crystal; space group; theory; remark; highest phonon wavenumber at q = 0 (without LO–TO splitting) [cm^-1]
cubic Y2CdS4; #227; ML-r²SCAN+rVV10; without LO-TO splitting; 340
orthorhombic CsMoO2(PO4); #70; ML-DFT-r2SCAN; without LO-TO splitting; 1155
Er2CdS4; Fd-3m; ML-DFT-r2SCAN; without LO-TO splitting; 335
rhombohedral MnSe; #160; ML-DFT-r2SCAN; without LO-TO splitting; 220
monoclinic CsHSO4; -; ML-DFT-r2SCAN; without LO-TO splitting; 2970
orthorhombic SrBiO2Cl; #63; ML-DFT-r2SCAN; without LO-TO splitting; 570
monoclinic CoGaTi2O6; #12; ML-DFT-r2SCAN; without LO-TO splitting; 703
monoclinic Ca2HfF8·6H2O; #15; ML-r²SCAN+rVV10; without LO-TO splitting; 3569
tetragonal Cs3Li27In2Ag9As15; #121; ML-DFT-r2SCAN; without LO-TO splitting; 391
AlMnNiO6; P42nm; ML-r²SCAN+U; without LO-TO splitting; 790
CdI2-type MnI2; -; ML-r²SCAN+rVV10; without LO-TO splitting; 176
orthorhombic C12H8N2O4Zn; #43; ML-r²SCAN+rVV10; without LO-TO splitting; 3323
Y6SbS4; C2/m; ML-DFT-r2SCAN; without LO-TO splitting; 297
tetragonal Na2Sc2TiS6; #92; ML-DFT-r2SCAN; without LO-TO splitting; 364
triclinic Rb3Ta3ZnO14; #2; ML-DFT-r2SCAN; without LO-TO splitting; 1075
cubic IrPdZnGa; #216; ML-DFT-r2SCAN; without LO-TO splitting; 213
cubic LiZrIrPb; #216; ML-DFT-r2SCAN; without LO-TO splitting; 319
monoclinic FeNbS4; #12; ML-r²SCAN+U; without LO-TO splitting; 394
tetragonal Na3Sr2Mn2Fe3Cu3F26; #102; ML-r²SCAN+U; without LO-TO splitting; 578
cubic LiRa2ReO6; #225; ML-DFT-r2SCAN; without LO-TO splitting; 785
monoclinic NaPrP2S6; #14; ML-DFT-HSE06; without LO-TO splitting; 629
Sc2Tl4Si2SnSe3; Cm; ML-DFT-r2SCAN; without LO-TO splitting; 373
tetragonal Zn2SnGeAs4; #82; ML-r²SCAN+rVV10; without LO-TO splitting; 266
tetragonal BaNiO2; #123; ML-r²SCAN+U; without LO-TO splitting; 515